Surrogate-model predictions

## monoclinic HfO2, yttrium replacing a hafnium atom next to a nitrogen atom at an interstitial site
estimated HSE06 results
remark: shallow levels aren't counted
ε(+1/0) − E_V: 2.21 eV

## rutile SnO2 (space group P42/mnm), Be on Sn's site next to a vacancy of Sn
ML-HSE06 results
remark: shallow levels aren't counted
energy of the +1/0 transition above the valence band top: 0.55 eV

## beta-Ga2O3 (space group C2/m), complex of a Se atom occupying an O site and a K atom at an interstitial site
estimated HSE06 results
remark: shallow levels aren't counted
transition level above valence band (+3/+1): 1.14 eV

## 2H-AlN, Zr in place of one Al atom paired with a Fe atom at an interstitial site
estimated HSE06 results
remark: shallow levels aren't counted
transition level above valence band (+2/+1): 2.54 eV